Values estimated by a neural network for known or invented materials (not simulated directly)

Zr4SiZn3 in P63/mmc was studied in ML-r²SCAN, where its reflectivity at 633 nm equals 51 %.

Within ML-r²SCAN, HfTiNi2Sb2 in I-42d is found to have a Debye temperature from the first moment of the phonon density of states of 333 K.

Within ML-r²SCAN, FrCrO3Cl in P21/c is found to have a maximum longitudinal phonon frequency at the Gamma point of 1038 cm^-1.

tetragonal LuVO4 (100)/tetragonal CuInS2 (110) was studied in ML-r²SCAN+rVV10 with HSE06 band edges, where its CBO (LuVO4 − CuInS2) equals 0.1 eV.

Within ML-r²SCAN+rVV10 with HSE06 band edges, a Sr vacancy defect (VSr) in SrLaSbSe in R3m (at the allowed chemical potentials that minimize its formation energy) (remark: further charges may be stable) is found to have a defect formation energy ΔH_D,q (q = +1, E_F = E_V) of 2.9 eV.

Rb2HfW2N2O14 in P-1 was studied in ML-r²SCAN with spin–orbit coupling, where its spin-splitting coefficient α_CB equals 0.000 eV Å.

Within ML-r²SCAN, SrY2F8 in I-42m is found to have an estimated min. direct gap of 8.1 eV.

CeAl3GaBiS2N5 in C2 was studied in ML-r²SCAN+rVV10, where its E_coh per atom equals 5.1 eV/atom.